Note: every value here is a machine-learned estimate of the named method's result; none was calculated or measured. Some random noise has been added.

The ML-hybrid DFT (HSE06) prediction for the binding energy (positive if they attract) (between neutral defects) of a substitutional Au impurity at the Si site next to an Al interstitial in zinc-blende Si0.5Ge0.5 (F-43m, cubic, ordered alloy) is about 2.4 eV.
The ML-hybrid DFT (HSE06) number for the pair binding energy (energy released on pairing) for neutral defects of Zn on Ge's site next to interstitial Ni in zinc-blende SiGe (F-43m, an ordered alloy) is 1.44 eV.
We report the ML-hybrid DFT (HSE06) binding energy (positive if they attract) (between neutral defects) for a silicon vacancy complexed with a palladium interstitial in zinc-blende Si0.5Ge0.5 (an ordered alloy) as 3.1 eV.
ML-hybrid DFT (HSE06) | the Cu–Mg complex (CuGe–MgGe) in zinc-blende Si0.5Ge0.5 (F-43m, cubic, ordered mixed crystal) | binding energy E_b (neutral defects, energy cost of separating the pair) | 0.7 eV
